Machine-learning estimates, not calculations

## Im-3m Fe(110) on Fdd2 Sr3As4(010)
ML-r2SCAN+rVV10 results
remark: this method failed a lab check: work of separation
separation work: 1.55 J m⁻²

## TaB2(10-11) (P6/mmm) on a TmAu(111) (Pm-3m) substrate
ML-r2SCAN+rVV10 results
separation work: 2.64 J m⁻²